Surrogate-model predictions for possibly hypothetical materials (not calculations):

We ran ML-DFT-HSE06 on K₃La₃US₈ in R3̄m and found that its optical dielectric constant is 4.14. We ran ML-r2SCAN+rVV10 on Sc$_2$GeS in R$\bar{3}$m and found that its ΔH$_f$ is -1.52 eV atom⁻¹. When MgPdS in F$\bar{4}$3m is calculated with ML-r2SCAN+rVV10, the bulk modulus B is 97 GPa. When Sr$_3$Al$_2$P$_4$ in C2/c is calculated with ML-r2SCAN+U, the predicted VBM–CBM gap is 1.61 eV. We ran ML-r2SCAN+U and HSE06 on Tl2Co(H2P2O7)2·2H2O in P-1 and found that its static dielectric constant ε$_0$ is 7.8. We ran ML-DFT-r2SCAN on Al and Ta on each other's sites in Ta3AlC2 in P63/mmc (charge: 0) and found that its energy required to interchange two atoms on nearby lattice sites is 3.35 eV. When the Er$_3$ScN(100) surface in Pm$\bar{3}$m is calculated with ML-DFT-PBEsol, the surface energy σ is 1.11 J/m2. When amorphous silicon tungsten zinc magnesium oxynitride (W/(Si+W+Zn+Mg) = 0.13, Zn/(Si+W+Zn+Mg) = 0.11, Mg/(Si+W+Zn+Mg) = 0.1, N/(N+O) = 0.36) is calculated with ML-DFT-r2SCAN (remark: a learned potential made the glass), the static relative permittivity is 8.0.